Source of all values: a machine-learned model estimating the named method's output, not calculations or measurements. Some random noise has been added.

Using ML-predicted HSE06, we find that the binding energy (energy released when two neutral defects form a neutral pair) for Ca on the Zn sublattice and the O interstitial on neighbouring sites in zinc-blende ZnSe is 0.81 eV.
The value we adopt for the ML-predicted r2SCAN+rVV10 relaxed interfacial work of separation of the Ag(111)-on-WSi2(001) (molybdenum disilicide structure) interface carrying P at 7.3 atoms per nm² (remark: this method has passed no lab check, and failed one on pairs that react) is 0.9 J/m2.
For the relaxed interfacial work of separation of the Au(111)/TaSi2(10-11) (C40 structure) interface with a sheet density of 9.0e14 Mn atoms per cm² (remark: not checked against measurements), ML-predicted r2SCAN yields about 2.2 J/m2.
Question: For a single Au interstitial held at a complex of one vacancy and four C on adjoining lattice sites in germanium, what is the sequential binding energy (energy with which the preformed neutral cluster holds one further neutral interstitial) in ML-predicted HSE06? Answer: 4.0 eV.
Property: work of separation; system: Al3Sc(111) on FeB-type TiSi(001) with a sheet density of 9.2e14 B atoms per cm² where the two meet (remark: not checked against measurements); ML-predicted r2SCAN value: 2.49 J/m2.
[ML-predicted HSE06] The total neutral-cluster binding energy for the P3MgV cluster in silicon is 7.81 eV.
The ML-predicted r2SCAN+rVV10 data give the relaxed work of adhesion for Au(111) on WO3(001) (monoclinic tungsten trioxide structure) with F at 8.3 atoms per nm² where the two meet (remark: this method failed a lab check: a work of adhesion's change between two substrates) as 0.5 J/m².
The value we adopt for the ML-predicted r2SCAN interface segregation energy (referenced to the dopant inside the semiconductor, negative if the best interface site attracts it) of substitutional Se on the Ge site at the interface between Hf5Si3 (Mn5Si3 type) and Ge(001) (remark: an idealized interface) is -3.4 eV.
